Estimates for ideal, clean interfaces

surrogate r2SCAN+rVV10 run on film of TaN(10-10) (P-6m2) on NbP(103) finished: work of interfacial separation = 1.26 J/m^2
surrogate r2SCAN+rVV10 run on film of YGe(111) on CoAl(111) finished: work of interfacial separation = 3.3 J/m^2
surrogate r2SCAN+rVV10 run on film of SrSnO3(101) on ZnSe(100) finished: work of interfacial separation = 1.1 J/m^2
surrogate r2SCAN+rVV10 run on Al(001)/KMgF3(110) (remark: this method failed a lab check: a work of adhesion's change between two substrates) finished: work of separation (WoS) = 0.58 J/m^2